Machine-learning estimates, not calculations

Task: estimate the estimated HSE result for the sulfur-hafnium pair (S_{N}–Hf_{Ga}) in wurtzite gallium nitride (P63mc, No. 186).
Answer: binding energy (neutral pair from neutral constituents, positive = bound) -0.75 eV

Task: estimate the surrogate HSE result for the sodium-oxygen pair (Na_{i}–O_{Hf}) in monoclinic hafnium oxide (P21/c, No. 14).
Answer: binding energy (neutral pair from neutral constituents, positive = bound) 3.79 eV

Q: What does ML-predicted HSE give for Mg on B's site next to Sc on B's site in cubic BAs (F-43m)?
A: The binding energy (Mg_{B}′ + Sc_{B}^× -> (Mg_{B}–Sc_{B})′, positive = bound) is -0.01 eV.

Q: What does ML-HSE give for the yttrium-sulfur pair (Y_{Ga}–S_{O}) in beta-gallium oxide (C2/m, No. 12)?
A: The binding energy (neutral pair from neutral constituents, positive = bound) is -0.36 eV.

Task: estimate the ML-HSE result for the nitrogen-silver pair (N_{O}–Ag_{Zr}) in baddeleyite (zirconia).
Answer: binding energy (Ag_{Zr}^× + N_{O}^•••• -> (Ag_{Zr}–N_{O})^••••, positive = bound) 2.72 eV

Q: What does ML-HSE give for the sodium-silicon pair (Na_{i}–Si_{C}) in 4H-silicon carbide?
A: The binding energy (neutral pair from neutral constituents, positive = bound) is 0.27 eV.

Task: estimate the ML-estimated HSE result for the scandium-chlorine pair (Sc_{Cu}–Cl_{O}) in cuprite cuprous oxide (remark: shallow levels aren't counted).
Answer: ε(0/+1) − E_v 1.41 eV

Q: What does estimated HSE give for the vacancy-yttrium pair (V_{Zr}–Y_{Hf}) in HfZrO4 (HZO) (Pc, No. 7) (ordered arrangement of the alloy atoms)?
A: The binding energy (E_F at midgap, positive = bound) is -0.41 eV.

Q: What does ML-HSE give for migration of the platinum interstitial in zinc-blende indium phosphide (singly positive)?
A: The migration barrier is 0.61 eV.

Task: estimate the surrogate HSE result for the aluminum-lanthanum pair (Al_{i}–La_{Al}) in α-alumina (remark: shallow levels aren't counted).
Answer: ε(-1/+1) − E_v 7.52 eV

Q: What does surrogate r²SCAN give for C migration by the interstitial mechanism in GeO2 (P42/mnm) (rutile, charge 0)?
A: The migration barrier is 1.79 eV.

Q: What does surrogate HSE give for the sodium-niobium pair (Na_{i}–Nb_{Al}) in w-aluminum nitride?
A: The binding energy (Nb_{Al}^× + Na_{i}^• -> (Nb_{Al}–Na_{i})^•, positive = bound) is 0.42 eV.

Task: estimate the ML-predicted HSE result for the lanthanum-fluorine pair (La_{Zn}–F_{O}) in wurtzite zinc oxide (remark: shallow levels aren't counted).
Answer: ε(0/+2) − E_v 2.5 eV

Q: What does ML-estimated HSE give for the platinum-aluminum pair (Pt_{Ge}–Al_{Ge}) in diamond-cubic germanium?
A: The binding energy (E_F at the VBM, positive = bound) is 0.6 eV.

Task: estimate the estimated HSE result for O on Be's site next to Ti on Be's site in wurtzite BeO (P63mc).
Answer: binding energy (O_{Be}′′ + Ti_{Be}^× -> (O_{Be}–Ti_{Be})′′, positive = bound) 2.54 eV